Surrogate-model predictions

diamond cubic Si, Sr occupying one Si site in the first coordination shell of a single Pd atom replacing Si / ML-predicted HSE06 / fixed-charge binding energy (q = +1) 1.66 eV
α-quartz SiO2, substitutional Ag on the Si sublattice paired with an As_Si substitution / ML-HSE06 (remark: shallow levels aren't counted) / transition level above valence band (-2/-4) 6.63 eV
tetragonal SrTiO3 (I4/mcm), Sc_Sr-Y_Sr complex / estimated HSE06 / binding energy for E_F pinned at mid-gap -0.12 eV
diamond-cubic Ge (Fd-3m), Cu_i defect adjacent to Bi substituting for Ge / ML-HSE06 / binding energy when E_F lies at the conduction band's bottom -0.04 eV